Estimates, from a fitted model

For each compound: ML-estimated highest optical phonon frequency [cm^-1]; ML-estimated room-temperature thermal conductivity [W/m·K]; ML-estimated atomic volume [Å³]; ML-estimated formation energy [eV/atom]
Ca2Fe0.31Ni0.69WO6 | 835, 2.50, 11.55, -2.6
BeSb1.2SnN0.8 | 782, 4.64, 19.50, -0.16
Ca2LiIO6 | 739, 2.31, 11.81, -2.1
CaDyO3 | 637, 3.25, 14.15, -3.4
KC2S2 | 1569, 1.82, 22.2, -0.26
Mg4O3 | 573, 19.7, 10.58, -2.7
BaLiGe | 342, 1.38, 27.9, -0.56
PtBr (platinum monobromide) | 246, 9.4, 23.4, -0.21
Sr4Tm4Sn4Sb2O15 | 668, 1.38, 17.09, -2.7
Ho1.98Cu0.02Se3 | 211, 1.57, 26.4, -2.1
ZnPRh3 | 398, 16.5, 13.47, -0.60
ZrSr5CaS8 | 345, 1.34, 25.6, -2.3
RhCs2C2 | 1856, 2.01, 28.6, -0.02
Lu2Tc2O7 | 764, 3.15, 11.78, -2.7
CuDyAsO | 441, 5.9, 15.63, -1.9
CeSr2SbO6 (P2_1/c) | 703, 2.21, 14.68, -3.0
Na2Ge0.1C0.9O3 | 1477, 1.64, 11.68, -2.0
CoH4Pb2(ClO2)2 | 2758, 1.11, 14.30, -1.2
La3Cs2F11 | 387, 2.05, 18.19, -4.1
Sc3Cu3AuC6N4 | 1968, 4.00, 14.33, -0.31
CoEuSe2 | 233, 1.62, 22.6, -1.2
Ca0.73Eu0.27B6 | 1286, 16.7, 10.25, -0.46
VKP2O6 (C2) | 1139, 3.35, 13.48, -2.5
Pd3Te4 | 186, 19.1, 22.9, -0.37